Neither calculated nor measured, every value below is a machine-learned model's estimate of what the named method would find. Some random noise has been added.

We report the ML-estimated HSE06 neutral complex binding energy for the Na interstitial adjacent to the Re_Ga substitutional defect in β-Ga2O3 as -0.3 eV.
Density functional theory with ML-estimated HSE06 puts the binding energy for the nearest-neighbour pair of Sn occupying one Al site and a vacancy on the O sublattice in LaAlO3 (R-3c) (remark: all defects neutral) at about 1.96 eV.
Question: For the first-neighbour pair formed by the Li_i defect and one vanadium atom in place of a host Ti atom in TiO2 (P42/mnm), what is the binding energy (drop in energy from two distant neutral defects to one neutral pair) in ML-estimated HSE06? Answer: about 0.8 eV.
In ML-estimated HSE06, the defect-pair binding energy (all species neutral, positive for attraction) associated with the Al interstitial in the first coordination shell of a single Ru atom replacing Si in HfSiO4 (I41/amd) is 6.4 eV.
The ML-estimated HSE06 result for the association energy (energy released on pairing, with all species neutral) of one Ti atom in an interstitial position as a nearest neighbour of Ca on the Cu sublattice in cuprite Cu2O is 1.2 eV.
